NaCu₃S₈ (space group No. 148) by ML-r²SCAN -> intrinsic resistivity at 300 K 41.0 micro-ohm cm
BaAcGe3 (space group I-42d) by ML-r²SCAN -> intrinsic resistivity at 300 K 107 micro-ohm cm